Machine-learning estimates, not calculations

Q: What does surrogate r2SCAN give for Pt-site Ga with an adjacent Pt vacancy in fcc Pt?
A: The kinetic barrier to long-range diffusion is 1.21 eV.

Q: What does surrogate r2SCAN give for Sn on interstitial sites [+2] in ZnSe (zinc-blende)?
A: The kinetic barrier to long-range diffusion is 0.96 eV.

Task: estimate the ML-HSE06 result for Y on interstitial sites [+1] in BN in P63/mmc (hexagonal).
Answer: migration barrier 0.33 eV

Q: What does ML-estimated r2SCAN give for interstitial Pd diffusion in ZrO2 in P42/nmc (tetragonal, charge +2)?
A: The diffusion barrier is 2.08 eV.